Learned estimates of DFT results for real and hypothetical materials (not simulated directly).

Sc4Ni3Pd [P4/mmm] | ML-DFT-r2SCAN | shear modulus: 45.9 GPa
YHgZn2N2 [P6_3/mmc] | ML-DFT-r2SCAN | shear modulus: 42.0 GPa
Al4In3Ga2Se3 [I-4m2] | ML-DFT-r2SCAN | shear modulus: 21.2 GPa
MgAl [P4/mmm] | ML-DFT-r2SCAN | shear modulus: 34.7 GPa
PdNiIn [C2/m] | ML-DFT-r2SCAN | shear modulus: 40.9 GPa
Co2Zr3N3 [I4/mmm] | ML-DFT-r2SCAN | shear modulus: 140 GPa
Sc4Cu3Al [P4/mmm] | ML-DFT-r2SCAN | shear modulus: 45.7 GPa
K3Sr2RuO6 [C2/m] | ML-DFT-r2SCAN | shear modulus: 40.4 GPa